Wherever a method is named below, the value is a machine-learned estimate of what it would give, not a calculation or measurement. Some random noise has been added.

With the surrogate r2SCAN functional, the segregation energy per dopant atom for substitutional boron at the plane of contact between iron tetraboride (relaxed from COD 1512396) and silicon(110) (remark: an idealized interface) works out to -0.69 eV.
The surrogate r2SCAN number for the interfacial segregation energy (energy at the preferred interface site, taking the semiconductor interior as zero) of an interstitial zirconium atom at the boundary between germanium(110) and a film of tungsten (remark: an idealized interface) is -2.92 eV.
Q: What is the surrogate r2SCAN segregation energy (negative when the best interface site is more stable than a site inside the semiconductor) for the Pd_i defect at the buried interface of rhenium-covered silicon(001) (remark: an idealized interface)? A: -1.7 eV.
Q: What is the surrogate r2SCAN dopant segregation energy for interstitial tungsten at the plane of contact between ZrOs and silicon(001) (remark: an idealized interface)? A: -2.2 eV.
Surrogate r2SCAN | an extra titanium atom between lattice sites at the junction of PtGa2 (fluorite type) and silicon(111) (remark: an idealized interface) | minimum segregation energy (interface minus semiconductor interior, at the most favourable site) | about -1.97 eV
The work of separation after relaxation that surrogate r²SCAN+rVV10 assigns to rhodium(111) bonded to molybdenum mononitride (10-11) with oxygen at a coverage of 2/3 ML in between (remark: this method has passed no lab check, and failed one on pairs that react) is 1.2 J/m2.
